A fitted model's guesses for materials that may not exist:

ML-r²SCAN+rVV10 run on amorphous Al-Si-Bi-O-N (cation ratio Al:Si:Bi = 73:16:11, N/(N+O) = 0.07) (remark: a learned potential made the glass) finished: Young's modulus = 131 GPa